formula, space group, case, functional, remark, result
amorphous Zr87Hf7Ta6 oxide, -, -, ML-r2SCAN, a learned potential made the glass, static relative permittivity 24
NbAg2 (110), Cmme, -, ML-r2SCAN, -, workfunction 4.2 eV
RbBiO3 (0001), P-31c, -, ML-r2SCAN, -, ionisation energy 4.6 eV
"non-crystalline Ta–Ge–Nb–O (18.6 at.% Ta, 6.5 at.% Ge, 4.4 at.% Nb and 70.5 at.% O)", -, -, ML-r2SCAN, a learned potential made the glass, static relative permittivity 16
"interface of Y0.5Bi0.5Al0.5Lu0.5O3 with LaScO3, (001) orientation, at the in-plane lattice constant of LaScO3", -, -, an ML model of a dielectric-dependent hybrid + SOC, this method failed a lab check, barrier height for holes going from Y0.5Bi0.5Al0.5Lu0.5O3 to LaScO3 0.9 eV
barium hexafluoroarsenate (Ba(AsF6)2), P-1, -, ML-r2SCAN and r2SCAN+rVV10, -, electronic dielectric constant 2.1
Ca2SiO4, Fddd, "neutral O vacancy, O-rich", ML-r2SCAN, -, formation energy E_f 6.2 eV
C2/c Y2GeO5(20-1) on Pm-3m SrTiO3(100), -, -, ML-r2SCAN+rVV10, this method failed a lab check, work of separation 1.5 J/m^2
InAlSb2 (001), P-4m2, from the bulk band edges, ML-HSE06, -, ionisation energy 4.7 eV
Fm-3m Al(111) on Cmme Pb2OClF(010), -, -, ML-r2SCAN+rVV10 with HSE06 band edges, this method failed a lab check, electron injection barrier 0.4 eV
"interface of In0.125Ga0.875As0.375Sb0.625 with In0.0625Al0.6875Ga0.25As0.5625Sb0.4375, (001) orientation, at the in-plane lattice constant of InP", -, -, ML-HSE06 + SOC, this method failed a lab check, barrier height for holes going from In0.125Ga0.875As0.375Sb0.625 to In0.0625Al0.6875Ga0.25As0.5625Sb0.4375 0.5 eV
Fe2Cu4Sn5Pt5, Pmm2, -, ML-r2SCAN, -, shear modulus G 46 GPa
Th3Rh3Sb4, I-43d, -, ML-HSE06, -, estimated bandgap 0.9 eV
Ag2SnTe2S, Cmc21, "neutral Ag vacancy, Ag-rich", ML-r2SCAN+rVV10, -, formation energy E_f 0.3 eV
"Au2O3(010)/Ba2SnO4(001) stack, fit 2", -, -, ML-r2SCAN+rVV10 with HSE06 band edges, -, barrier height for holes going from Au2O3 to Ba2SnO4 0.2 eV
KCuHgBr6, Pn-3m, -, ML-r2SCAN, -, ΔE_f -0.7 eV per atom